Output of a DFT surrogate for real and hypothetical materials (not simulated directly):

compound & space group & case & theory & remark & result \\
\hline
Pnma CaSnO3(100) with a R-3c LaAlO3(10-14) overlayer, fit 2 & - & - & ML-r2SCAN+rVV10 with HSE06 band edges & - & VBM of LaAlO3 relative to CaSnO3 0.47 eV \\
rhombohedral Sc2AsTe & R3m & (11-20) slab & ML-r²SCAN & - & electron work function 3.58 eV \\
monoclinic RbK2PdSe5 & P21 & - & ML-r2SCAN+U & - & estimated electronic band gap 0.70 eV \\
In2TeS2 & I41md & (100) surface & ML-r²SCAN & - & specific surface energy 0.47 J m⁻² \\
monoclinic Ca6BeCd4Si2As10 & P21/c & - & ML-r2SCANh & - & electronic part of the relative permittivity (ε_el) 9.4 \\
CaAl2 on c-BN(001) & - & - & ML-r2SCAN with HSE06 band edges & this method failed a lab check & electron injection barrier 3.04 eV \\
monoclinic Zr2FeSi2 & C2/m & - & ML-r²SCAN & - & bare plasma frequency ω_pl 1.79 eV \\
monoclinic C4H14Br2N2SnO6 & P21/c & - & ML-r2SCAN+U+rVV10 & - & heat of formation -0.71 eV atom⁻¹ \\
I4/mmm VNi3(101)/P6/mmm ThIr5(10-10) interface, fit 4 & - & - & ML-r2SCAN+rVV10 & this method failed a lab check & interface separation energy 5.53 J m⁻² \\
W3O6(YO3)2 & P1 & - & ML-r2SCAN+U & - & heat of formation -2.79 eV atom⁻¹ \\
monoclinic Ac2GaAlO6 & P21/m & (10-6) slab & ML-r²SCAN & - & valence band maximum below the vacuum level 5.99 eV \\
monoclinic FeMoO4 & P21/c & (10-1) slab, from the bulk band edges & ML-HSE & - & valence band maximum below the vacuum level 6.62 eV \\
CsCdAs & I4cm & - & ML-r2SCAN+rVV10 & - & conduction-band effective mass 0.186 m_0 \\
monoclinic Li6Yb(BO3)3 & P21/c & - & ML-HSE & - & electronic part of the relative permittivity (ε_el) 2.58 \\
Ru(0001)/monolayer phosphorene & - & - & ML-r2SCAN+rVV10 & - & W_ad (unrelaxed) 3.80 J m⁻² \\
monoclinic Li2In2TiS3 & C2 & - & ML-r²SCAN & - & hole effective mass m_h* 0.67 m_0 \\
Pd(001) on LaOCl(001) (matlockite structure) & - & - & ML-r2SCAN+rVV10 & this method failed a lab check & work of interfacial separation per unit area 0.77 J m⁻² \\
NiSi2 on top of CdS(0001) & - & - & ML-r²SCAN & - & interfacial energy σ 0.79 J m⁻² \\
tetragonal YZr2Ir9 & P4/mmm & - & ML-r²SCAN & - & heat of formation -0.68 eV atom⁻¹ \\
Y3Tc on amorphous ZrO2 & - & - & ML-r²SCAN & a learned potential made the glass; this method failed a lab check & effective work function 3.56 eV \\
cubic Mn2CoGe & Fm-3m & - & ML-r²SCAN & - & incompressibility 133 GPa \\
non-crystalline Si0.49Ta0.34Hf0.17O2.17 & - & - & ML-r2SCAN+rVV10 & a learned potential made the glass & density (d) 5.10 g/cm^3 \\
triclinic CsHfAl2PtF15 & P-1 & - & ML-r2SCAN+D4 & - & estimated electronic band gap 2.97 eV \\
BiRu on amorphous Al2O3 & - & - & ML-r²SCAN & a learned potential made the glass; this method failed a lab check & effective work function 4.23 eV \\
monoclinic Be14Ga3Ir2Pd21 & Cm & - & ML-r²SCAN & - & bare plasma frequency ω_pl 3.84 eV \\
hexagonal AgBiTeSe & P63mc & - & ML-r2SCAN and r2SCAN+rVV10 & - & static relative permittivity 59.0 \\
trigonal Mn2SI2 & P-3m1 & - & ML-r2SCAN+rVV10 & - & shear modulus 15.2 GPa \\
monoclinic Mg8GePt3O16 & Pm & - & ML-G0W0 with spin-orbit coupling & - & estimated electronic band gap 3.96 eV \\
CsIn3 & I-4m2 & - & ML-r²SCAN & without LO-TO splitting & highest Γ-point phonon frequency 189 cm-1 \\
KErP2S7 & P21/c & (11-1) surface & ML-r²SCAN & 4f levels left out & valence band maximum below the vacuum level 5.92 eV \\
ErHf3Sn2Rh4 & P4mm & - & ML-r2SCAN+rVV10 & 4f levels left out & estimated electronic band gap 0.00 eV \\
orthorhombic CaZrO3 & Pnma & - & ML-r²SCAN & - & electronic part of the relative permittivity (ε_el) 4.28 \\